Estimates, from a fitted model

Columns: ML-estimated forbidden gap [eV]; ML-estimated bulk modulus K [GPa]; ML-estimated formation enthalpy [eV/atom]; ML-estimated Young's modulus [GPa]
GaAs0.84Bi0.16 is 0.57 72 -0.33 97
FeZnMo2.99Te0.01O8 is 1.17 163 -1.93 169
Nb1.8Ta0.2Bi2PbO9 is 3.04 84 -2.10 123
Al0.15Ga1.85O3 is 5.08 186 -2.34 224
Gd2Cr0.2FeAl0.8O6 is 2.47 197 -3.16 233
Bi3AgRb2Se6 is 0.68 36.1 -0.61 42.9
BiOBr0.36I0.64 is 1.82 40.4 -1.08 54
Zn5MgTe6 is 2.42 47.9 -0.67 54
Al2SnO3H2 is 3.46 59 -1.94 101
LiSiB5.4Ge0.6 is 2.09 135 -0.23 273
Cd3Rb4TeI12 is 2.14 12.5 -1.02 16.1
GaAs0.55Sb0.45 is 0.79 66 -0.31 96
Co2.93In0.07O4 is 1.47 214 -1.36 203
Zn2O is 1.75 79 -0.97 67
SnAg2CdSe4 [No. 7] is 1.10 44.4 -0.38 35.7
Ni3TbTe7O21 is 3.29 64 -1.43 99
Ce1.95Gd0.05Te3 is 0.99 52 -1.73 64
Sr3.94Li2Co0.06B12O23 is 5.08 54 -2.85 79
Cu7GeTe5I is 0.94 48.8 -0.17 55
NbKN2 is 2.34 68 -0.91 87
TaAg0.9Cu0.1S3 is 0.84 94 -0.80 91
Tm2SiS3.5O1.5 [P21/c] is 2.98 85 -2.38 107
Sn0.56Ge0.44Sb2Te4 is 0.38 33.9 -0.19 47.8
HfS2.96Se0.04 is 2.10 47.0 -1.50 67